Bi2Cu3Sr10Fr4Sb5 (space group Cmcm, orthorhombic) was studied in ML-HSE, where its α_el equals 85 Å³ per formula unit.

Within ML-HSE, Fe3MgY4O12 (space group P-1, triclinic) is found to have an α_el of 31.7 Å³ per formula unit.

antifluorite dipotassium sulfide was studied in ML-r2SCAN and r2SCAN+rVV10, where its α_el equals 9.1 Å³ per formula unit.

Lu2Pt3N6 (space group R-3c, rhombohedral) was studied in ML-r²SCAN, where its α_el equals 25.7 Å³ per formula unit.

CrY3O6 (space group R-3, rhombohedral) was studied in ML-r²SCAN, where its α_el equals 16.1 Å³ per formula unit.

Within ML-HSE, Hg2KBr5 (space group P-1, triclinic) is found to have an α_el of 29.7 Å³ per formula unit.

CuSi2P2O8 (space group P-1, triclinic) was studied in ML-HSE, where its α_el equals 13.9 Å³ per formula unit.

Within ML-r²SCAN, chalcopyrite silver gallium telluride is found to have an α_el of 21.8 Å³ per formula unit.

Within ML-r2SCAN+U and HSE06, Sr3Ca9Be4Nb8O36 (space group Immm) is found to have an α_el of 62.6 Å³ per formula unit.

Nb2O5 (space group Pbam) was studied in ML-HSE, where its α_el equals 12.7 Å³ per formula unit.

V3AlSn2O8 (space group R-3m, rhombohedral) was studied in ML-r2SCAN+U and HSE06, where its α_el equals 25.0 Å³ per formula unit.

Sn3WV6O24 (space group R3, rhombohedral) was studied in ML-HSE, where its α_el equals 52.9 Å³ per formula unit.

Within ML-r²SCAN, SrHfAl2O6 (space group R-3c, rhombohedral) is found to have an α_el of 12.9 Å³ per formula unit.

GeHC2 (space group P3m1, trigonal) was studied in ML-r²SCAN, where its α_el equals 7.1 Å³ per formula unit.

BaRb2Cl4 (space group Pnma, orthorhombic) was studied in ML-HSE, where its α_el equals 18.5 Å³ per formula unit.

Within ML-r²SCAN, Fe2Al2Ti2MgO11 (space group P212121, orthorhombic) is found to have an α_el of 24.2 Å³ per formula unit.

Within ML-HSE, Na3K6BrCl2F6 (space group P21/c, monoclinic) is found to have an α_el of 22.0 Å³ per formula unit.

Within ML-HSE, Ba4NbGaRh2Br2O10 (space group P1) is found to have an α_el of 44.1 Å³ per formula unit.

Within ML-HSE, ScBaO3 (space group P-1, triclinic) is found to have an α_el of 9.1 Å³ per formula unit.

CsC4S3N2H4I (space group P-1, triclinic) was studied in ML-r²SCAN, where its α_el equals 28.3 Å³ per formula unit.

Within ML-r2SCAN and HSE06, CrGd2TeO8 (space group Cmmm, orthorhombic) is found to have an α_el of 19.5 Å³ per formula unit.

MoFe3O6 (space group Ia-3, cubic) was studied in ML-HSE, where its α_el equals 17.0 Å³ per formula unit.

Within ML-r²SCAN, Ca3Ag2F8 (space group C2/m, monoclinic) is found to have an α_el of 15.5 Å³ per formula unit.

Within ML-HSE, AuZnF6 (space group P21/c, monoclinic) is found to have an α_el of 11.2 Å³ per formula unit.